Surrogate-model predictions

Cu$_3$Au(111) in contact with LaOCl(001) by surrogate r²SCAN+rVV10 (remark: this method failed a lab check: a work of adhesion's change between two substrates) → work of separation (WoS) 0.48 J/m²
α-Pt$_2$Si(112)/orthorhombic V$_2$MoO$_8$(010) junction by surrogate r²SCAN+rVV10 (remark: this method failed a lab check: work of separation) → work of interfacial separation 1.24 J/m²
I4/mmm In(110) on Fddd RuAl2(111) by surrogate r²SCAN+rVV10 (remark: this method failed a lab check: work of separation) → work of interfacial separation 1.82 J/m²
cubic Nb$_3$Ge(111)/cubic YH$_2$(111) junction by surrogate r²SCAN+rVV10 → work of interfacial separation 2.35 J/m²
C2/m Nb6C5(11-1) on Pm-3m SmRh(100) by surrogate r²SCAN+rVV10 → work of interfacial separation 3.94 J/m²
hexagonal ZrNi$_3$(10$\bar{1}$1)/rhombohedral CaCN$_2$(11$\bar{2}$0) junction by surrogate r²SCAN+rVV10 (remark: this method failed a lab check: work of separation) → work of interfacial separation 1.32 J/m²
pyrochlore Bi$_2$Ir$_2$O$_7$(110)/rhombohedral NdAlO$_3$(11$\bar{2}$0) junction by surrogate r²SCAN+rVV10 (remark: this method failed a lab check: work of separation) → work of interfacial separation 1.84 J/m²
hexagonal MgB$_2$(10$\bar{1}$0)/cubic KCl(110) junction by surrogate r²SCAN+rVV10 (remark: this method failed a lab check: work of separation) → work of interfacial separation 0.65 J/m²
cubic YP(100)/tetragonal ZnF$_2$(110) junction by surrogate r²SCAN+rVV10 (remark: this method failed a lab check: work of separation) → work of interfacial separation 0.85 J/m²
hexagonal Re(0001)/hexagonal Tb(0001) junction by surrogate r²SCAN+rVV10 → work of interfacial separation 3.68 J/m²
Mo(110) in contact with RuB$_2$(110) by surrogate r²SCAN+rVV10 (remark: this method has passed no lab check, and failed one on pairs that react) → work of separation (WoS) 5.01 J/m²
monoclinic Pd$_7$Se$_2$(001)/cubic LuPd(100) junction by surrogate r²SCAN+rVV10 → work of interfacial separation 4.26 J/m²